Wherever a method is named below, the value is a machine-learned estimate of what it would give, not a calculation or measurement. Some random noise has been added.

Method: estimated HSE06; property: pair binding strength (energy by which the neutral pair lies below its separate neutral constituents); structure: a single B interstitial and Cr at an interstitial site on neighbouring sites in zinc-blende GaP; value: 2.3 eV.
The estimated HSE06 prediction for the binding energy (drop in energy from two distant neutral defects to one neutral pair) of bulk 2H-WSe2 containing Si substituting for Se and the Ru_W substitutional defect as nearest neighbours is 0.9 eV.
If estimated HSE06 is used for a defect pair in monolayer MoTe2 with substitutional Se on the Mo site next to Sn on the Te sublattice, the resulting neutral binding energy (referenced to the two isolated neutral defects, positive if pairing is favoured) is about 1.4 eV.
In this work, the binding energy for substitutional As on the Hf site next to a single Re atom replacing Hf in HfO2 (P21/c) (remark: all defects neutral) at the estimated HSE06 level is about 5.2 eV.
The neutral-pair binding energy that estimated HSE06 assigns to the Sc_i defect immediately neighbouring the Zn interstitial in zinc-blende GaAs is about 0.7 eV.
The neutral binding energy (referenced to the two isolated neutral defects, positive if pairing is favoured) for substitutional Bi on the O site adjacent to a single Pt atom replacing Al in θ-Al2O3, according to estimated HSE06, is 1.7 eV.
Density functional theory with estimated HSE06 puts the neutral binding energy (referenced to the two isolated neutral defects, positive if pairing is favoured) for Bi substituting for O in the first coordination shell of a single Al atom replacing Ce in CeO2 at 3.6 eV.
Going by estimated HSE06, the defect-pair binding energy for the 1NN complex of an interstitial O atom with C on the S sublattice in ZnS (F-43m) (remark: all defects neutral) should be 3.8 eV.
In the case of a complex of the Cu_i defect and the V_S defect at nearest-neighbour separation in bulk 2H-MoS2, the pair binding strength (energy by which the neutral pair lies below its separate neutral constituents) from estimated HSE06 is 1.2 eV.
The estimated HSE06 functional places the binding energy (neutral pair relative to its separate neutral parts, positive if bound) for substitutional Si on the Cu site as a nearest neighbour of a vacancy left by a missing O atom in cuprite Cu2O at 0.48 eV.
